Estimates for ideal, clean interfaces

We ran ML-predicted r2SCAN+rVV10 on ScRh3 (100) (Pm-3m)/ZrNi3 (10-10) (P6_3/mmc) and found that its work of separation is 4.67 J/m^2.

We ran ML-predicted r2SCAN+rVV10 on ScSe (100) (Fm-3m)/MoC (10-11) (P-6m2) and found that its work of separation is 2.7 J/m^2.

We ran ML-predicted r2SCAN+rVV10 on P63/mmc Mg(0001) on Pmmn TaNi3(001) and found that its work of separation is 2.91 J/m^2.

We ran ML-predicted r2SCAN+rVV10 on Pm-3m ThRh3(111) on Fm-3m Ag(111) and found that its work of separation is 2.81 J/m^2.

We ran ML-predicted r2SCAN+rVV10 on NbGa3 (112) (I4/mmm)/CaCd2P2 (0001) (P-3m1) (remark: this method failed a lab check: work of separation) and found that its work of separation is 1.25 J/m^2.

When Tc (10-11) (P6_3/mmc)/Ni (100) (Fm-3m) is calculated with ML-predicted r2SCAN+rVV10, the work of separation is 5.24 J/m^2.

When Ag (111) (Fm-3m)/InF3 (11-20) (R-3c) is calculated with ML-predicted r2SCAN+rVV10 (remark: this method failed a lab check: work of separation), the work of separation is 0.57 J/m^2.

When CaIn2P2 (0001) (P6_3/mmc)/CaH2 (001) (Pnma) is calculated with ML-predicted r2SCAN+rVV10, the work of separation is 1.06 J/m^2.

We ran ML-predicted r2SCAN+rVV10 on the TiC (001) (rock salt structure)–Rh (001) interface (remark: this method has passed no lab check, and failed one on pairs that react) and found that its work of separation is 3.8 J/m^2.

We ran ML-predicted r2SCAN+rVV10 on BaHCl (001) (P4/nmm)/KNdTe2 (10-11) (R-3m) and found that its work of separation is 0.24 J/m^2.

When AlN (10-10) (P6_3mc)/SrBiO3 (011) (P2_1/c) is calculated with ML-predicted r2SCAN+rVV10, the work of separation is 2.37 J/m^2.

When TiN (100) (Fm-3m)/Ar (100) (Fm-3m) is calculated with ML-predicted r2SCAN+rVV10 (remark: this method failed a lab check: work of separation), the work of separation is 0.16 J/m^2.

When Cmce Ga(001) on Fd-3m Mg2GeO4(111) is calculated with ML-predicted r2SCAN+rVV10 (remark: this method failed a lab check: work of separation), the work of separation is 1.57 J/m^2.

We ran ML-predicted r2SCAN+rVV10 on Os (0001) (P6_3/mmc)/Hf3AlN (001) (Cmcm) and found that its work of separation is 4.83 J/m^2.

When BeTe (110) (F-43m)/OsP2 (101) (Pnnm) is calculated with ML-predicted r2SCAN+rVV10, the work of separation is 1.08 J/m^2.

When YPt2 (100) (Fd-3m)/Dy (10-10) (P6_3/mmc) is calculated with ML-predicted r2SCAN+rVV10, the work of separation is 3.39 J/m^2.